Machine-learning estimates, not calculations

## P21/m HfSe3(001) on I-42d CuGaS2(110)
ML-estimated r2SCAN+rVV10 results
W_sep: 0.39 J/m²

## ScSi(111) (Cmcm) on PtSi(101) (Pnma)
ML-estimated r2SCAN+rVV10 results
W_sep: 2.87 J/m²